Estimates, from a fitted model

Importantly, the ML-estimated stiffness coefficient C12 of FeGe3F9 is 17.8 GPa.
SnSO: ML-estimated elastic constant c12 = 74 GPa